Values estimated by a neural network for materials that may not exist (not simulated directly).

Ag₃NSeO₃ (space group R3c, No. 161), C_N defect / ML-HSE06 (remark: further charges may be stable) / Ec − ε(0/-1): 0.62 eV
BaBi2O4 (space group C2/m), Rb on Bi's site / ML-r2SCAN+rVV10 with HSE06 band edges (remark: further charges may be stable) / Ec − ε(0/-1): 2.55 eV
Ga₆Sr₅O₁₄ (space group P2₁/c, No. 14), N_O defect / ML-HSE06 (remark: further charges may be stable) / Ec − ε(0/-1): 2.29 eV
Nb₃SBr₇ (space group P3m1, No. 156), Se_Br defect / ML-HSE06 (remark: further charges may be stable) / Ec − ε(0/-1): 0.59 eV